Machine-learning estimates for possibly hypothetical materials.

formula & space group & theory & result \\
\hline
orthorhombic RbNaMgBr2Cl2 & No. 62 & ML-r2SCAN meta-GGA & electronic permittivity by r2SCAN 2.52 \\
tetragonal FrCs7Hg16Br8(114) surface & No. 139 & ML-r²SCAN+rVV10 & work function 3.04 eV \\